Surrogate-model predictions

estimated HSE06 run on monoclinic ZrO₂ in P2₁/c, no. 14, Ga_Zr–V_Zr finished: pairing energy (> 0 is attractive) for Ga_Zr× + V_Zr× → (Ga_Zr–V_Zr)× = 1.01 eV